Estimated by a model fitted to DFT

Pnma Ni2Si(001) on Fd-3m Y2Ti2O7(110) | ML-estimated r²SCAN+rVV10 (remark: this method failed a lab check: work of separation) | work of interfacial separation 1.65 J m-2
bcc Cr(100)/L12 NbIr3(100) junction | ML-estimated r²SCAN+rVV10 | work of interfacial separation 5.12 J m-2
Fm-3m TbTe(100) on R3m NiS(10-11) | ML-estimated r²SCAN+rVV10 | work of interfacial separation 1.56 J m-2
C15 YNi2(111)/trigonal BaMg2As2(0001) junction | ML-estimated r²SCAN+rVV10 (remark: this method failed a lab check: work of separation) | work of interfacial separation 2.14 J m-2
Pnma TiSi(210) on P-3m1 Er2O2Se(0001) | ML-estimated r²SCAN+rVV10 (remark: this method failed a lab check: work of separation) | work of interfacial separation 1.19 J m-2
Fd-3m MgRh2O4(100) on Pnma SrZrO3(010) | ML-estimated r²SCAN+rVV10 | work of interfacial separation 2.36 J m-2
orthorhombic ScGe(111)/hexagonal Zr(0001) junction | ML-estimated r²SCAN+rVV10 | work of interfacial separation 2.81 J m-2
orthorhombic K2Se3(110)/trigonal SnS2(0001) junction | ML-estimated r²SCAN+rVV10 | work of interfacial separation 0.29 J m-2
Pm-3m YbIn(110) on P-6m2 TaN(10-11) | ML-estimated r²SCAN+rVV10 | work of interfacial separation 2.87 J m-2
Pmmn Ag3Sn(100) on P6/mmm LaCu2(10-11) | ML-estimated r²SCAN+rVV10 | work of interfacial separation 1.94 J m-2
hexagonal Ru(10-10)/hexagonal WS2(0001) junction | ML-estimated r²SCAN+rVV10 (remark: this method failed a lab check: work of separation) | work of interfacial separation 1.57 J m-2
Pm-3m LuMg(111) on Fm-3m CeO2(111) | ML-estimated r²SCAN+rVV10 (remark: this method failed a lab check: work of separation) | work of interfacial separation 2.47 J m-2
cubic GaSb(110)/orthorhombic RbO(011) junction | ML-estimated r²SCAN+rVV10 | work of interfacial separation 0.25 J m-2
L12 ThRh3(110)/monoclinic Nb2Se3(10-1) junction | ML-estimated r²SCAN+rVV10 | work of interfacial separation 2.06 J m-2
cubic PrB6(111)/orthorhombic LaInO3(110) junction | ML-estimated r²SCAN+rVV10 (remark: this method failed a lab check: work of separation) | work of interfacial separation 1.66 J m-2
hexagonal Cd(10-10)/tetragonal NbP(001) junction | ML-estimated r²SCAN+rVV10 | work of interfacial separation 2.72 J m-2
hexagonal Ti2AlC(0001)/hexagonal AlB2(0001) junction | ML-estimated r²SCAN+rVV10 | work of interfacial separation 7.16 J m-2
hexagonal Sr(10-10)/cubic C(110) junction | ML-estimated r²SCAN+rVV10 (remark: this method failed a lab check: work of separation) | work of interfacial separation 2.63 J m-2
P6/mmm TiB2(10-12) on F-43m ScAuSn(110) | ML-estimated r²SCAN+rVV10 (remark: this method failed a lab check: work of separation) | work of interfacial separation 3.2 J m-2
Fm-3m ThSe(100) on R-3m KNdTe2(10-14) | ML-estimated r²SCAN+rVV10 (remark: this method failed a lab check: work of separation) | work of interfacial separation 0.58 J m-2
Pnma Ni2Si(100) on P-62m Pt2Ge(10-10) | ML-estimated r²SCAN+rVV10 | work of interfacial separation 4.05 J m-2
B27-TiB(101)/rock-salt HoS(100) junction | ML-estimated r²SCAN+rVV10 | work of interfacial separation 2.29 J m-2
B2 TiRe(110)/tetragonal Ba2ZrO4(001) junction | ML-estimated r²SCAN+rVV10 (remark: this method failed a lab check: work of separation) | work of interfacial separation 1.13 J m-2
fcc Pd(100)/β-Ta2N(11-2-1) junction | ML-estimated r²SCAN+rVV10 | work of interfacial separation 4.81 J m-2